Estimates, from a fitted model

# ML-estimated band gap energy [electronvolts]; ML-estimated enthalpy of formation [eV/atom]; ML-estimated static dielectric constant ε_s; ML-estimated Debye temperature [K]; ML-estimated point of fusion [K]
KNi1.94Co0.06S3 0.77, -0.73, 9.6, 250, 1135
Ba3Dy2Sb4S16 2.11, -1.19, 15.6, 220, 1164
VAgN2 1.21, -0.34, 19.3, 380, 1435
Sb2Se2.74S0.26 1.17, -0.26, 86, 180, 821
NaSr5Si2O8F3 6.37, -3.44, 11.0, 430, 1877
Sm0.0096La0.9504FeO3 2.13, -2.85, 30.4, 470, 2047
NaAl1.5In0.5CuSe4 2.22, -0.95, 8.8, 220, 1142
Na0.85K0.15B2H3O5 6.49, -1.95, 5.6, 440, 694
Sr2MgTeO6 4.29, -2.66, 13.9, 510, 2179
K5La3Fe2Si3S16 2.06, -1.55, 10.9, 260, 1256
ZnAgAsS4 2.11, -0.36, 10.3, 240, 862
Li8Fe2O7 3.18, -2.05, 9.9, 630, 1434
Na2Mo2Si2O11 3.18, -2.43, 12.5, 480, 1197
Li6InMo3Br3Cl18 2.00, -1.47, 6.1, 200, 639
Ba4PdS6 1.67, -1.84, 12.8, 230, 1528
C1.85In0.15S3 2.36, 0.15, 6.5, 190, 541
Ca0.2Sr1.8OsO4 [I4_1/acd, #142] 0.52, -2.39, 14.6, 380, 1840
RbTaPbO4 [Pnma, #62] 3.50, -2.36, 39.7, 240, 1319
NbPt3SF15 2.29, -1.88, 4.89, 180, 519
Cu0.42Bi2Se2.85Te0.15 0.58, -0.32, 57, 160, 938
Ca2ScSb0.94Nb0.06O6 3.66, -3.06, 19.2, 580, 2344
Lu0.9Tm0.1PO4 8.48, -3.39, 8.2, 490, 1935
BaNa0.25Li0.75SbS3 2.25, -1.33, 17.7, 220, 1066
Ag3In2GaSe5.4S0.6 1.52, -0.49, 10.3, 180, 1115